Rough figures, taken from calculations and perturbed at random.

According to approximate HSE06, the binding energy E_b for neutral pair from neutral constituents (positive if bound) for Si on Al's site next to Si on Al's site in wurtzite AlN (P63mc) equals 0.59 eV.
For a system consisting of Ga migration by the vacancy mechanism in Ru (P63/mmc, hcp, on Ru's site, paired with a vacancy of Ru), the approximate r2SCAN vacancy formation energy E_f is about 3.2 eV.
Note on the V_{B} defect in h-BN (P6₃/mmc) (remark: v_B can rearrange into a lower defect): E(1-/2-) - E_VBM with approximate HSE06 is about 3.37 eV.
The entry for a (112̄1) grain boundary in ruthenium with sulfur occupying interstices 1 and 2 and replacing the host atom at the spacious site records the approximate r2SCAN segregation energy normalised per defect as -1.7 eV.
If approximate r2SCAN is used for tellurium substituted for arsenic at the interface of Al₀.₂₅Ga₀.₇₅As grown on GaAs(001) (impurity sheet density 1.56×10¹⁴ cm⁻²), the resulting site energy when replacing arsenic in the interior of GaAs, with the main interface site taken as zero is 0.00 eV.
With exchange and correlation described by approximate r2SCAN, the vacancy formation energy E_f for Ir-vacancy-assisted migration of Ir-site Ga in Ir is 1.86 eV.
We report the approximate HSE06 energy to transfer the dopant from the GaAs interior to the interface for the In-on-Al or In-on-Ga substitutional defect at the interface of Al₀.₂₅Ga₀.₇₅As on (001) GaAs (impurity sheet density 1.56×10¹⁴ cm⁻²) as about 0.02 eV.
We consider the interface of Mg₀.₁₂₅Zn₀.₈₇₅Se with Cd₀.₁₂₅Zn₀.₈₇₅Se on a (001) GaAs substrate, for which the approximate HSE06 + SOC E_v(Zn₀.₈₇₅Mg₀.₁₂₅Se) - E_v(Zn₀.₈₇₅Cd₀.₁₂₅Se) is 0.06 eV.
Turning to Ge on Y's site next to a vacancy of O in cubic Y2O3 (Ia-3), the approximate r2SCAN energy of the lowest-lying structure found with net charge +3 and pair distance 4.22 Å, referenced to the closest pair amounts to about 1.23 eV.
For reference, the approximate HSE06 + SOC segregation energy E_seg from the bulk for B_Si in the film at the a-Ti₀.₃₃(Si,Ge)0.67/Si₀.₅Ge₀.₅ interface (sample 4, site 7, neighbors: 4 Ti, 2 Ge, 2 Si) is -0.64 eV.
The approximate r²SCAN (VASP, unrelaxed, k points: 2) result for the segregation energy E_seg from the bulk of Ga for Ge in plane 4 (site 3, with 1 Ge and 3 Si as neighbours) at a contact of amorphous Ti0.50(Si,Ge)0.50 on Si0.5Ge0.5, sample 4 is about -0.26 eV.
We consider Rh-vacancy-assisted migration of Rh-site Sn in Rh, for which the approximate r2SCAN E_b(sol–vac) (attraction positive) is 0.32 eV.
Within the approximate HSE06 approximation, the binding energy E_b for neutral pair from neutral constituents (positive if bound) for the Fᵢ–La_{Zr} center in monoclinic O₂Zr (remark: the host may rearrange around La_Zr–F_i(0); the host may rearrange around F_i(0); F_i can rearrange into a lower defect) takes the value 2.20 eV.
The value we adopt for the approximate r2SCAN segregation energy relative to bulk silicon of the Si₀.₇₅Ge₀.₂₅/Si(001) heterostructure with an interfacial Ge or Si atom replaced by Tl (impurity sheet density 0.84×10¹⁴ cm⁻²) (remark: the alloy is an ordered stand-in) is about -0.08 eV.
Approximate r2SCAN change in the band discontinuities ΔE_v and ΔE_c (In₀.₅Al₀.₅As minus InP) for the Sc-on-Al or Sc-on-In substitutional defect at the interface of In₀.₅Al₀.₅As on (001) InP (impurity sheet density 1.43×10¹⁴ cm⁻²): about -0.01 eV.
Here the E_mig for 3D diffusion for Moᵢ diffusion in zinc blende AsB (F4̄3m, charge state 0) (remark: In r2SCAN the search met a form with two or more host atoms on other elements' sites, 2.7 eV under the path's top) is given by approximate HSE06 as about 4.14 eV.
